Estimated by a model fitted to DFT

monoclinic ZrO2 (P21/c), nearest-neighbour configuration of a single Mn atom replacing Zr and the Cl_O substitutional defect by estimated HSE06 → energy lowering upon pairing, Cl_O(+1) + Mn_Zr(-1) → Cl_O–Mn_Zr(0) 1.06 eV
zinc-blende GaAs, nearest-neighbour configuration of the Fe interstitial and the Ga_As substitutional defect by estimated HSE06 → binding energy (positive if they attract) (Fermi level at mid-gap) 1.03 eV
beta-Ga2O3, interstitial N next to interstitial O by surrogate HSE06 → complex binding energy with E_F at the host's own trapped hole's level -0.65 eV
SiGe, ordered as zinc blende (the real alloy is random), interstitial Ge atom adjacent to the B-on-Si substitution by surrogate HSE06 → defect-pair binding energy for B_Si(-1) + Ge_i(+2) → B_Si–Ge_i(+1) 1.27 eV